# Machine-learning estimates for known or invented materials

Formula	Symmetry	System	Method	Remark	Result
LaScO$_3$/Y$_{0.5}$Bi$_{0.5}$Ga$_{0.75}$Lu$_{0.25}$O$_3$ heterojunction, coherently strained to (001)-oriented BaSn$_{0.5}$Ti$_{0.5}$O$_3$	-	-	an ML model of a dielectric-dependent hybrid + SOC	this method failed a lab check	conduction band offset of Y$_{0.5}$Bi$_{0.5}$Ga$_{0.75}$Lu$_{0.25}$O$_3$ with respect to LaScO$_3$ -1.18 eV
WC (10$\bar{1}$1) (P$\bar{6}$m2)/KDyS$_2$ (0001) (R$\bar{3}$m) interface	-	-	ML-r2SCAN+rVV10	this method failed a lab check	work per unit area to separate the interface into two free surfaces 0.34 J/m²
Cr2Fe3CuPt2Se6	P4/m	-	ML-HSE06 hybrid DFT	-	predicted band gap E$_g$ 0.19 eV
Ag$_2$CdSiTe$_2$Se$_2$	C2	fluorine substitutional on selenium (FSe)	ML-DD-RSH-CAM	further charges may be stable	(+/0) CTL above the VBM 1.56 eV